Surrogate-model predictions

ML-estimated HSE06 run on monoclinic ZrO2, nearest-neighbor pair of an extra, interstitial copper atom and silicon on the zirconium site (remark: shallow levels aren't counted) finished: CBM-referenced depth of ε(+2/+1) = 2.71 eV
surrogate HSE06 run on Hf0.5Zr0.5O2 in hafnia's polar orthorhombic form, with Hf and Zr in alternate (001) planes, vacancy on the zirconium site beside substitutional tellurium on the oxygen sublattice (remark: shallow levels aren't counted) finished: distance of the -2/-4 level below the conduction band = 2.39 eV